Estimated by a model fitted to DFT

## Hf0.5Zr0.5O2 in hafnia's polar orthorhombic form, with Hf and Zr in alternate (001) planes, complex of the B-on-Hf substitution and one N atom in an interstitial position at nearest-neighbour separation
ML-estimated HSE06 results
remark: shallow levels aren't counted
energy of the +2/+1 transition above the valence band top: 1.79 eV